README: all listed values are machine-learned estimates of what the stated method would give and should not be cited as calculations or measurements. Some random noise has been added.

The short answer is that the ML-estimated r2SCAN work of adhesion (energy per area to part the interface into relaxed surfaces, leaving the impurity where the energy is lower) for Rh(111) deposited over Ti at an areal density of 8.9 nm^-2 on corundum-type Al2O3(0001) (remark: not checked against measurements) is 2.4 J/m².
System: an interface holding B impurities at 5.8e14 cm⁻² between Mo(110) and Pd-ended PdCoO2(0001) (delafossite structure) (remark: this method has passed no lab check, and failed one on pairs that react); functional: ML-estimated r2SCAN+rVV10; separation energy per unit area (after relaxation, impurity kept on the side that minimizes the energy): 5.40 J/m².
ML-estimated r2SCAN+rVV10 predicts the relaxed separation work (lower of the values for leaving the impurity on the film or on the substrate) for Mo(110) on SiO2(100) (rutile structure) with S at 7.5 atoms per nm² between them (remark: this method failed a lab check: a work of adhesion's change between two substrates) to be about 0.4 J/m2.
Density functional theory with ML-estimated HSE06 puts the neutral binding energy (referenced to the two isolated neutral defects, positive if pairing is favoured) for the nearest-neighbour configuration of one Bi atom in place of a host N atom and the W_i defect in wurtzite AlN at about 1.95 eV.
The ML-estimated HSE06 value of the neutral-pair binding energy for B substituting for Hf in the first coordination shell of As at a site normally held by O in monoclinic HfO2 is 2.9 eV.
For reference, the ML-estimated r2SCAN film-substrate work of separation (including relaxation, with the impurity remaining on the surface where it is more stable) for the Al(001)/rock salt-type NaF(110) junction incorporating a sheet density of 7.9e14 B atoms per cm² (remark: not checked against measurements) is 0.7 J/m².
The relaxed interfacial work of separation that ML-estimated r2SCAN assigns to Ba(110) bonded to Ta2C(01-11) (anti-CdI2 structure) with 2.9 B atoms per square nanometre in between (remark: not checked against measurements) is 2.0 J/m2.
Our ML-estimated HSE06 estimate of the pair binding energy (neutral charge states, negative if unbound) for one Na atom in an interstitial position in the first coordination shell of an extra vanadium atom between lattice sites in bulk 2H-WS2 is 0.9 eV.
The interstitial binding energy (relative to the existing neutral cluster and a distant neutral interstitial, positive if bound) that ML-estimated HSE06 assigns to the defect in Si made by adding the F interstitial to a vacancy decorated with one As on adjacent substitutional sites is 2.80 eV.
In this work, the interface segregation energy (lowest-energy interface site minus semiconductor bulk site) for a substitutional Si atom located at the Ge(110)/NiB (relaxed from COD 9008947) boundary (remark: an idealized interface) at the ML-estimated r2SCAN level is -0.05 eV.
[ML-estimated HSE06] The neutral-interstitial binding energy for an interstitial Zn atom bound to a vacancy with four As on neighbouring lattice sites in germanium is 3.2 eV.
Based on ML-estimated r2SCAN, the segregation energy (energy change on moving the dopant from inside the semiconductor to its most stable interface site) for the Cd/SiGe(110) heterointerface hosting one Zn atom in an interstitial position (remark: an idealized interface) is estimated at -1.7 eV.
For reference, the ML-estimated HSE06 total binding energy (neutral cluster relative to all its separate neutral parts, positive if bound) for the MgAs2V cluster in Ge (Fd-3m) is about 4.8 eV.
Estimated interfacial segregation energy (energy at the preferred interface site, taking the semiconductor interior as zero) for the Zr_i defect at the interface of Zr5Ge3 on Si(111) (remark: an idealized interface) (ML-estimated r2SCAN): -2.3 eV.
